Approximate values: calculated results with some random noise added.

The metastable transition level above valence band (+2/+1) that approximate HSE06 assigns to a defect pair of a vacant O site and a C dopant on an Al site (Va_O–C_Al) in sapphire (Al₂O₃) (remark: C_Al–v_O can rearrange into a lower defect) is 3.03 eV.
If you need the metastable transition level above valence band (+2/+1) for a defect pair of H in an interstitial position and an Y dopant on a Ca site (Hᵢ–Y_Ca) in fluorite CaF₂ (remark: Y_Ca–H_i(+2) is lower with its parts further apart), approximate HSE06 gives about 5.83 eV.
As for Sn on Ga's site next to interstitial H in wurtzite GaN (P63mc), the metastable transition level above valence band (+2/+1) with approximate HSE06 comes out at about 2.69 eV.
Question: For a defect pair of a vacant Se site and a vacant Se site (Va_Se–Va_Se) in ZnSe, what is the metastable transition level above valence band (+4/+3) in approximate r2SCAN? Answer: about 0.88 eV.
According to approximate PBE0, the metastable transition level above valence band (+2/+1) for a vacant O site (Va_O) in θ-Al₂O₃ equals about 4.21 eV.
Turning to N on P's site next to a vacancy of P in zinc-blende InP (F-43m), the approximate r2SCAN metastable transition level above valence band (+3/+2) amounts to 0.22 eV.
The metastable transition level above valence band (+1/0) for a defect pair of a vacant Al site and a Si dopant on an Al site (Va_Al–Si_Al) in rhombohedral LaAlO₃ (No. 167) (remark: the host may rearrange around Si_Al–v_Al(+1); the host may rearrange around Si_Al–v_Al(0)), according to approximate r2SCAN, is about 0.13 eV.
The metastable transition level above valence band (0/-1) for a defect pair of a vacant Sc site and a N dopant on an O site (Va_Sc–N_O) in C-type Sc₂O₃, according to approximate HSE06, is about 3.32 eV.
The predicted metastable transition level above valence band (-1/-2) for a defect pair of a Ga dopant on a Hf site and an Al dopant on a Zr site (Ga_Hf–Al_Zr) in monoclinic HfZrO₄ (No. 7, ordered alloy), using approximate HSE06, is about 0.73 eV.
The predicted metastable transition level above valence band (+2/+1) for C on O's site next to N on O's site in beta-Ga2O3 (C2/m), using approximate r2SCAN, is 1.9 eV.
Based on approximate PBE0, the metastable transition level above valence band (+4/+3) for a defect pair of a Hf dopant on a Ga site and a C dopant on an O site (Hf_Ga–C_O) in beta-Ga₂O₃ (No. 12) (remark: the host may rearrange around C_O–Hf_Ga(+3)) is estimated at 1.97 eV.
Question: For a defect pair of a Lu dopant on a Hf site and a C dopant on an O site (Lu_Hf–C_O) in monoclinic HfO₂, what is the metastable transition level above valence band (-2/-3) in approximate r2SCAN? Answer: 2.60 eV.
